Values estimated by a neural network for real and hypothetical materials (not calculations).

ML-r2SCAN predicts that AgInSe2 (AISe) (space group #122) has an effective hole mass of 0.65 m₀.

ML-r²SCAN+rVV10, averaged at 300 K gives CaIn2O4 (space group Fd-3m) an average hole effective mass of 3.7 m₀.

ML-r2SCAN gives CaTi(BO3)2 (space group #174) an effective hole mass of 2.68 m₀.

ML-r²SCAN+rVV10 gives Fr3CsTa4F24 (space group #14) an effective hole mass of 45 m₀.

ML-r2SCAN gives Tl2Y(SO4)2·6H2O (space group #14) an effective hole mass of 10.7 m₀.

ML-r²SCAN+rVV10 gives SmHgMo2O8 (space group #2) an effective hole mass of 3.5 m₀.

ML-r2SCAN predicts that Be13C2Se3N4 (space group #167) has an effective hole mass of 0.67 m₀.

ML-r2SCAN predicts that Ca2ThH8 (space group Immm) has an effective hole mass of 0.61 m₀.

ML-r2SCAN gives BeSiN2 (beryllium silicon nitride) (space group #19) an effective hole mass of 1.57 m₀.

ML-r²SCAN+rVV10 predicts that Zn4As2Se (space group #5) has an effective hole mass of 0.40 m₀.

ML-r2SCAN predicts that Pb2(BO3)F (space group #176) has an effective hole mass of 3.08 m₀.

ML-r²SCAN+rVV10 predicts that LaMg3As3 (space group #148) has an effective hole mass of 0.62 m₀.

ML-r²SCAN+U predicts that Cu3Al2IrO6 (space group #12) has an effective hole mass of 2.42 m₀.

ML-r²SCAN+rVV10 predicts that Rb2KAlAs2 (space group #72) has an effective hole mass of 1.45 m₀.

ML-r²SCAN+rVV10 gives C16H13ClO2Te (space group #2) an effective hole mass of 7.0 m₀.

ML-r²SCAN+rVV10 gives BaPoB8PbO18 (space group P-1) an effective hole mass of 8.1 m₀.

ML-r2SCAN predicts that Zn2CuAsSe4 (space group #1) has an effective hole mass of 0.82 m₀.

ML-r2SCAN predicts that IrSiAsP (space group #4) has an effective hole mass of 0.53 m₀.

ML-r²SCAN+rVV10 gives C18H20MnN4O6Se2 (space group #2) an effective hole mass of 20.6 m₀.

ML-r²SCAN+rVV10 gives Mg3Se2S (space group #5) an effective hole mass of 1.53 m₀.

ML-HSE06 with spin-orbit coupling where it matters, averaged at 300 K, over all directions gives AgZn2GaSe4 (space group #19) (carriers: holes) an average hole effective mass (HSE06) of 0.80 m₀.

ML-r²SCAN+U+rVV10 predicts that MnBr2·2H2O (space group #12) has an effective hole mass of 2.23 m₀.

ML-r²SCAN+U gives TaSbO5 (space group #9) an effective hole mass of 3.00 m₀.

ML-r2SCAN predicts that K3BiF7 (space group Cm) has an effective hole mass of 7.6 m₀.